ML-r²SCAN+rVV10 predicts that the Hf (10-10)/MoS2 monolayer contact has an unrelaxed work of adhesion of 3.59 J m-2.
ML-r²SCAN+rVV10 gives monolayer ZrSe2 on Ag(100) an unrelaxed work of adhesion of 0.85 J m-2.
ML-r²SCAN+rVV10 predicts that the Cd (0001)/GaSe monolayer contact has an unrelaxed work of adhesion of 0.34 J m-2.
ML-r²SCAN+rVV10 gives the VTe2/ZrSe2 monolayer contact an unrelaxed work of adhesion of 0.28 J m-2.
ML-r²SCAN+rVV10 predicts that the TaC (100)/HfS2 monolayer contact has an unrelaxed work of adhesion of 1.04 J m-2.
ML-r²SCAN+rVV10 predicts that monolayer BiOI on NiSi2(110) has an unrelaxed work of adhesion of 0.29 J m-2.
ML-r²SCAN+rVV10 predicts that the HfSiS/WSSe monolayer (S side down) contact has an unrelaxed work of adhesion of 0.29 J m-2.
ML-r²SCAN+rVV10 gives the MoSi2 (110)/SnSe2 monolayer contact an unrelaxed work of adhesion of 2.28 J m-2.